Estimated by a model fitted to DFT

| Compound | Theory | Remark | Result |
|---|---|---|---|
| NaCl(110) covered by Co(0001) | surrogate r2SCAN+rVV10 | this method failed a lab check: a work of adhesion's change between two substrates | interface separation energy 0.62 J/m² |
| cubic ScNiSb(110)/tetragonal MgF2(110) | surrogate r2SCAN+rVV10 | - | work of separation per unit area 0.52 J/m² |
| rhombohedral Bi2Te2Se(0001)/hexagonal BaNiO3(10-10) | surrogate r2SCAN+rVV10 | - | work of separation per unit area 0.3 J/m² |
| tetragonal CdAs2(100)/orthorhombic Ca2Ge(001) | surrogate r2SCAN+rVV10 | - | work of separation per unit area 1.65 J/m² |
| tetragonal TiSb2(112)/hexagonal Sc2O2S(0001) | surrogate r2SCAN+rVV10 | this method failed a lab check: work of separation | work of separation per unit area 0.55 J/m² |
| MAX-phase Ti2GaN(0001)/face-centered cubic Rh(111) | surrogate r2SCAN+rVV10 | - | work of separation per unit area 6.23 J/m² |
| hexagonal Nb2AlC(0001)/orthorhombic perovskite NdGaO3(110) | surrogate r2SCAN+rVV10 | this method failed a lab check: work of separation | work of separation per unit area 2.78 J/m² |
| F-43m GaP(110) on F-43m InAs(110) | surrogate r2SCAN+rVV10 | - | work of separation per unit area 0.79 J/m² |
| R-3m HgIn(01-12) on I4/mmm HfH2(101) | surrogate r2SCAN+rVV10 | - | work of separation per unit area 1.54 J/m² |
| tetragonal MoO2(001)/ε-Cu15Si4(100) | surrogate r2SCAN+rVV10 | - | work of separation per unit area 2 J/m² |
| cubic VN(100)/hexagonal LiPd(0001) | surrogate r2SCAN+rVV10 | - | work of separation per unit area 1.82 J/m² |
| stannite-type Cu2CdGeTe4(001)/NaCl-type NaI(100) | surrogate r2SCAN+rVV10 | - | work of separation per unit area 0.31 J/m² |